Surrogate-model predictions

| crystal | theory | remark | work of separation [J/m2] |
|---|---|---|---|
| cubic NaBr(100) grown on orthorhombic SrSi<sub>6</sub>N<sub>8</sub>(100) | ML-predicted r²SCAN+rVV10 | - | 0.64 |
| film of Au(001) on ZnAl<sub>2</sub>O<sub>4</sub>(001) (spinel structure) | ML-predicted r²SCAN+rVV10 | this method failed a lab check: a work of adhesion's change between two substrates | 0.78 |
| cubic Ge(100) grown on cubic ScPtSb(100) | ML-predicted r²SCAN+rVV10 | - | 1.65 |
| SiC(111)B (F-43m) grown on trigonal Hf<sub>2</sub>N<sub>2</sub>S(0001) | ML-predicted r²SCAN+rVV10 | - | 1.75 |
| Pca21 CoAsS(010) on F-43m CuBr(100) | ML-predicted r²SCAN+rVV10 | - | 0.92 |
| P21/c Bi2O3(010) on P63/mmc WSe2(0001) | ML-predicted r²SCAN+rVV10 | - | 0.26 |
| I4/mmm Ba2ZrO4(001) on Fm-3m PbSe(100) | ML-predicted r²SCAN+rVV10 | - | 0.9 |
| tetragonal CoPt(100) grown on tetragonal Pb<sub>2</sub>ZrTiO<sub>6</sub>(100) [perovskite (110)] | ML-predicted r²SCAN+rVV10 | this method failed a lab check: work of separation | 1.62 |
| film of Zn(0001) on MgF<sub>2</sub>(110) (rutile structure) | ML-predicted r²SCAN+rVV10 | this method failed a lab check: a work of adhesion's change between two substrates | 0.34 |
| P4/mmm MnAl(001) on P42/n Nb3Si(100) | ML-predicted r²SCAN+rVV10 | - | 4.08 |
| cubic FeRh(110) grown on tetragonal FePt(101) | ML-predicted r²SCAN+rVV10 | - | 4.29 |
| monoclinic Cu<sub>6</sub>Sn<sub>5</sub>(100) grown on tetragonal CuInSe<sub>2</sub>(110) | ML-predicted r²SCAN+rVV10 | this method failed a lab check: work of separation | 0.89 |
| Pm-3m ScAl3(110) on Fm-3m Na2Se(110) | ML-predicted r²SCAN+rVV10 | this method failed a lab check: work of separation | 0.85 |
| orthorhombic Cu<sub>3</sub>Al(100) grown on hexagonal Zr(0001) | ML-predicted r²SCAN+rVV10 | - | 3.58 |
| orthorhombic ScSi(010) grown on cubic Rb<sub>2</sub>PbCl<sub>6</sub>(111) | ML-predicted r²SCAN+rVV10 | this method failed a lab check: work of separation | 2.48 |
| cubic Yb(111) grown on rhombohedral CaSnO<sub>3</sub>(10-14) | ML-predicted r²SCAN+rVV10 | this method failed a lab check: work of separation | 2.3 |
| P-3m1 PtSe2(0001) on Im-3m Cr(111) | ML-predicted r²SCAN+rVV10 | - | 1.95 |
| RuAl(110) on TiSi2(010) (C54 structure) | ML-predicted r²SCAN+rVV10 | this method has passed no lab check, and failed one on pairs that react | 4.33 |
| cubic CdF<sub>2</sub>(110) grown on hexagonal ZnO(11-20) | ML-predicted r²SCAN+rVV10 | - | 1 |
| orthorhombic Ag<sub>2</sub>SO<sub>4</sub>(001) grown on tetragonal BaCu<sub>2</sub>O<sub>2</sub>(100) | ML-predicted r²SCAN+rVV10 | - | 1.03 |
| film of Cu(001) on LiGaO<sub>2</sub>(100) (β-NaFeO2 structure) | ML-predicted r²SCAN+rVV10 | this method failed a lab check: a work of adhesion's change between two substrates | 1.76 |
| tetragonal Gd<sub>2</sub>BiO<sub>2</sub>(101) grown on hexagonal TiSe(10-10) | ML-predicted r²SCAN+rVV10 | - | 1.02 |
| TiO<sub>2</sub>(112) (I4<sub>1</sub>/amd) grown on cubic NaCl(110) | ML-predicted r²SCAN+rVV10 | - | 0.32 |
| orthorhombic PtGe(001) grown on rhombohedral Sr<sub>3</sub>V<sub>2</sub>O<sub>8</sub>(01-12) | ML-predicted r²SCAN+rVV10 | this method failed a lab check: work of separation | 0.97 |